Estimates, from a fitted model

# ML-estimated bulk modulus B [GPa]
Gd4Y2Hf4SO20 is 160
Gd0.15Ba0.85C2 is 41
Ge₂IrSe is 120
Eu2Te3 is 42
SrTiF₆ (strontium fluorotitanate) (space group Cmme) is 51
Hg₂EuS₃ is 44
CaAgF₃ is 70
Si₄Co is 150